Surrogate-model predictions

When NiO(100)/ScPdSb(110) is calculated with surrogate r2SCAN+rVV10, the work of separation is 1.05 J/m2.